# Predictions of a model fitted to DFT for possibly hypothetical materials

## Ni2InSb3 (space group P2)
ML-r2SCAN+rVV10 results
bulk modulus: 94 GPa

## NaInSn2Se2S4 (space group C2/c)
ML-r2SCAN+rVV10 results
heat of formation: -0.69 eV/atom

## SnTa2Br6 (space group C2/m)
ML-DFT-HSE06 results
estimated energy band gap: 1.29 eV

## amorphous Al0.54Sr0.46O1.27
ML-DFT-r2SCAN results
remark: a learned potential made the glass
low-frequency dielectric constant: 10.5

## junction between PbTiO3 and SrGeO3 on a (001) PbTiO3 substrate
an ML model of a dielectric-dependent hybrid+SOC results
remark: this method failed a lab check
valence band discontinuity ΔEv (positive if higher in PbTiO3): 0.99 eV

## amorphous La0.91Ba0.09O1.455
ML-r2SCAN+rVV10 results
remark: a learned potential made the glass
Young's modulus of elasticity: 69 GPa

## ZrTiPd (space group P4/nmm), (110) surface
ML-DFT-r2SCAN results
adsorption energy E_ads of S at the r2SCAN level: -3.88 eV

## amorphous Ta0.28Ti0.25Al0.24Sc0.23O1.905
ML-r2SCAN+rVV10 results
remark: a learned potential made the glass
ΔEf: -3.32 eV/atom